Compound, Space group, Case, Theory, Remark, Result
"InGaSb (In fraction 0.4375)–ZnCdTe (Zn fraction 0.4375) heterointerface, pseudomorphic on CdSe(001)", -, -, ML-HSE06+SOC, this method failed a lab check, conduction band offset Ec(second layer) − Ec(first layer) 0.40 eV
Rb2ZnSnSe4, Fddd, -, ML-r2SCAN+rVV10, -, mean linear CTE at 300 K 24.9 ppm/K
Ir (001)/PbWO4 (001), -, -, ML-r2SCAN+rVV10, this method failed a lab check, work of separation W_sep 1.12 J/m2
MgBe3Zn2Se3O3, P63mc, -, ML-DFT (r2SCAN), -, hole effective mass mp* 0.78 m_e
In5As4P, I-4, (101) surface, ML-RPBE, -, ΔE_S (RPBE) 0.02 eV
"a-HfO2 covered by Ca3Au, interfacial oxygen 7 nm⁻²", -, -, ML-DFT (r2SCAN), a learned potential made the glass; this method failed a lab check, effective work function (EWF) 3.46 eV
Zn0.125Cd0.1875Mg0.6875Se/In0.25Al0.75P0.5Sb0.5 on GaSb(001), -, -, ML-HSE06+SOC, this method failed a lab check, conduction band offset Ec(second layer) − Ec(first layer) 0.07 eV
ScCuTe2, P3m1, "Sc vacancy, growth conditions most conducive to defect formation", ML-r2SCAN+rVV10 with HSE06 band edges, further charges may be stable, E_form (EF at midgap) 0.31 eV
glassy Si0.73Ca0.15Al0.12O1.193N0.398, -, -, ML-r2SCAN+rVV10, a learned potential made the glass, mass per unit volume 2.68 g/cm^3
glassy 32.1Na2O–26.6La2O3–24.8B2O3–16.5ZnO (mol%), -, -, ML-r2SCAN+rVV10, a learned potential made the glass, modulus of elasticity in tension 56 GPa
(110) Cu13Ge3RhS16 surface, P-43n, -, ML-DFT (r2SCAN), -, work function φ 5.60 eV
Cr(110) on MoB(112) (α-MoB structure), -, -, ML-r2SCAN+rVV10, this method failed a lab check, work of separation W_sep 4.48 J/m2